Estimated by a model fitted to DFT

P-3m1 TiS2(0001) on Fm-3m Rb2PtCl6(111) was studied in ML-r2SCAN+rVV10, where its work of separation W_sep equals 0.26 J m-2.

Mn2Au(001) grown on TiN(100) was studied in ML-r2SCAN+rVV10, where its work of separation W_sep equals 2.24 J m-2.

Within ML-r2SCAN+rVV10, TaB2(10-11) grown on ZrB12(110) is found to have a work of separation W_sep of 2.97 J m-2.

In(101) grown on Ba2ZnO3(001) was studied in ML-r2SCAN+rVV10 (remark: this method failed a lab check: work of separation), where its work of separation W_sep equals 0.9 J m-2.

LuVO4(100) grown on Ac2O3(0001) was studied in ML-r2SCAN+rVV10, where its work of separation W_sep equals 1.36 J m-2.

Within ML-r2SCAN+rVV10, Fm-3m Co(100) on Fd-3m TiW(110) [bcc (110)] is found to have a work of separation W_sep of 5.67 J m-2.

Ti2AlN(0001) grown on NdHg(100) was studied in ML-r2SCAN+rVV10, where its work of separation W_sep equals 3.15 J m-2.

WN(0001) grown on Cu3Al(100) was studied in ML-r2SCAN+rVV10, where its work of separation W_sep equals 4.67 J m-2.

P-31c Ti6O(0001) on P3121 AlPO4(0001) was studied in ML-r2SCAN+rVV10 (remark: this method failed a lab check: work of separation), where its work of separation W_sep equals 2.44 J m-2.

AlN(11-20) grown on BiO2(100) was studied in ML-r2SCAN+rVV10, where its work of separation W_sep equals 1.74 J m-2.

Within ML-r2SCAN+rVV10, P63mc Ru7B3(0001) on Fm-3m Li2Se(111) (remark: this method failed a lab check: work of separation) is found to have a work of separation W_sep of 1.55 J m-2.

Within ML-r2SCAN+rVV10, LaYO3(001) grown on CuInO2(01-12) is found to have a work of separation W_sep of 1.43 J m-2.

Within ML-r2SCAN+rVV10, NbC(100) grown on Tb(0001) is found to have a work of separation W_sep of 2.86 J m-2.

Within ML-r2SCAN+rVV10, Hf(0001)/MnP-type PtSi(210) (remark: this method has passed no lab check, and failed one on pairs that react) is found to have a work of separation W_sep of 4.13 J m-2.

NbB2(0001) grown on Mo(110) was studied in ML-r2SCAN+rVV10, where its work of separation W_sep equals 5.47 J m-2.

Within ML-r2SCAN+rVV10, Ni(100) grown on KO(110) (remark: this method failed a lab check: work of separation) is found to have a work of separation W_sep of 0.86 J m-2.

Within ML-r2SCAN+rVV10, NbGe2(10-10) grown on Zr5Si3(10-10) is found to have a work of separation W_sep of 3.49 J m-2.

Within ML-r2SCAN+rVV10, AgYTe2(001) grown on K2PtCl4(201) is found to have a work of separation W_sep of 0.22 J m-2.

monoclinic Ga2O3(100) grown on MgRh2O4(100) was studied in ML-r2SCAN+rVV10, where its work of separation W_sep equals 1.46 J m-2.

Pm-3m LaB6(111) on Fm-3m CoSi2(111) was studied in ML-r2SCAN+rVV10, where its work of separation W_sep equals 2.1 J m-2.

ZrSiS(001) grown on NbAs(001) was studied in ML-r2SCAN+rVV10, where its work of separation W_sep equals 3.46 J m-2.

Within ML-r2SCAN+rVV10, NdPt2(110) grown on CsBr(110) (remark: this method failed a lab check: work of separation) is found to have a work of separation W_sep of 0.73 J m-2.

RbN3(100) grown on GaS(0001) was studied in ML-r2SCAN+rVV10, where its work of separation W_sep equals 0.23 J m-2.

Within ML-r2SCAN+rVV10, SrNbO3(101) grown on BaWO4(001) (remark: this method failed a lab check: work of separation) is found to have a work of separation W_sep of 1.52 J m-2.

Within ML-r2SCAN+rVV10, Pm-3m ThRh3(110) on F-43m ZnSe(100) (remark: this method failed a lab check: work of separation) is found to have a work of separation W_sep of 2.1 J m-2.

WN(10-12) grown on CuBr(110) was studied in ML-r2SCAN+rVV10 (remark: this method failed a lab check: work of separation), where its work of separation W_sep equals 1.7 J m-2.

Nb3Ge(110) grown on Pd7Se4(010) was studied in ML-r2SCAN+rVV10, where its work of separation W_sep equals 4.58 J m-2.

Within ML-r2SCAN+rVV10, SiGe(110) grown on Mg3Sb2(0001) is found to have a work of separation W_sep of 1.14 J m-2.

P63/mmc InGaO3(0001) on Fm-3m HgF2(111) was studied in ML-r2SCAN+rVV10, where its work of separation W_sep equals 1.38 J m-2.

Within ML-r2SCAN+rVV10, MnAs(10-10) grown on SrWO4(001) (remark: this method failed a lab check: work of separation) is found to have a work of separation W_sep of 0.47 J m-2.

cubic GeTe(100) grown on cubic CdSe(110) was studied in ML-r2SCAN+rVV10, where its work of separation W_sep equals 0.48 J m-2.

Within ML-r2SCAN+rVV10, β-W(111) grown on MgI2(0001) (remark: this method failed a lab check: work of separation) is found to have a work of separation W_sep of 0.84 J m-2.